According to ML-r2SCAN with HSE06 band edges, a P monovacancy (VP) in orthorhombic MgP2 (space group Pna21, orthorhombic) (remark: further charges may be stable) has a trap level E_t − E_v (+1/0) of 1.1 eV. At the ML-HSE06 hybrid DFT level, I on O's site in SrZrSi2O7 (space group P21/c) (remark: further charges may be stable) shows a trap level E_t − E_v (+1/0) of 5.1 eV.